Task: estimate the ML-r²SCAN+U result for SrRuSiO5 (#15).
Answer: m_e*[001] 0.4 mₑ

Task: estimate the ML-r²SCAN+U result for BaMn(CO3)F2 (#176).
Answer: m_e*[001] 4 mₑ

Q: What does ML-r²SCAN+U give for Na2RuPtF7 (#74)?
A: The m_e*[001] is 18 mₑ.

Task: estimate the ML-r²SCAN+U result for HgScCrO4 (#74).
Answer: m_e*[001] 0.5 mₑ

Q: What does ML-DFT (r2SCAN) give for CoAl3O6 (P2)?
A: The m_e*[001] is 6 mₑ.

Task: estimate the ML-r²SCAN+rVV10 result for CsYSe2 (R-3m).
Answer: m_e*[001] 0.5 mₑ

Q: What does ML-r²SCAN+U give for Mg2Sc3Ti2GaS12 (R3)?
A: The m_e*[001] is 1.8 mₑ.

Q: What does ML-r²SCAN+rVV10 give for K3Na5Tl5Br8Cl5 (Pnma)?
A: The m_e*[001] is 1.3 mₑ.

Q: What does ML-r²SCAN+rVV10 give for BaY2Se4 (#63)?
A: The m_e*[001] is 1.0 mₑ.

Q: What does ML-r²SCAN+rVV10 give for In2SiTe (I-42d)?
A: The m_e*[001] is 0.08 mₑ.

Q: What does ML-r²SCAN+rVV10 give for Cs4Na2SbP (P-6m2)?
A: The m_e*[001] is 0.22 mₑ.

Task: estimate the ML-r²SCAN+U+rVV10 result for Rb3K3MnCl8 (#166).
Answer: m_e*[001] 0.5 mₑ

Task: estimate the ML-r²SCAN+rVV10 result for Ba3LuScS6 (#167).
Answer: m_e*[001] 0.8 mₑ

Task: estimate the ML-r²SCAN+U result for NIn2CrO6 (#146).
Answer: m_e*[001] 5 mₑ

Q: What does ML-DFT (r2SCAN) give for Ba2BiF6 (#71)?
A: The m_e*[001] is 2.4 mₑ.

Q: What does ML-DFT (r2SCAN) give for Pr5Sn2GeN9 (#162)?
A: The m_e*[001] is 0.5 mₑ.